ML-DFT-HSE06 gives Ba3RaP2Br2 (P-43m) an ε_∞ of 5.1.

ML-DFT-r2SCAN gives the a-HfSiO4–largely disordered Al3Lu interface (remark: a learned potential made the glass; this method failed a lab check) an effective work function of the metal on the dielectric of 3.8 eV.